{"compound": "monoclinic PdZn8Ni2", "space_group": "C2/m", "method": "ML-r2SCAN meta-GGA", "E_f [eV/atom]": -0.20}
{"compound": "β-Al1.5Ga0.5O3/β-Al0.25In0.25Ga1.5O3 on β-Ga2O3(001)", "method": "an ML model of a dielectric-dependent hybrid + SOC", "remark": "this method failed a lab check", "valence band step from β-Al0.25In0.25Ga1.5O3 to β-Al1.5Ga0.5O3 [eV]": -0.28}
{"compound": "junction between HgO and Mg0.3125Zn0.6875O on Mg0.375Zn0.625O(10−10)", "method": "ML-HSE06 + SOC", "remark": "this method failed a lab check", "valence band step from Mg0.3125Zn0.6875O to HgO [eV]": 0.65}
{"compound": "glassy Si33.3Al2.5O52N12.2", "method": "ML-r2SCAN meta-GGA", "remark": "a learned potential made the glass", "ΔE_f [eV/atom]": -2.49}